| Formula | Functional | Remark | Work of separation [J m⁻²] |
|---|---|---|---|
| BaO(110)/NiAl(110) interface | ML-r²SCAN+rVV10 | this method failed a lab check | 1.39 |